Within ML-r²SCAN+rVV10, Tl2Sb2S (space group R-3m) is found to have a compression modulus of 27.2 GPa. Within ML-r²SCAN+U, Zn4SiO6 (space group I-42d) is found to have a compression modulus of 140 GPa.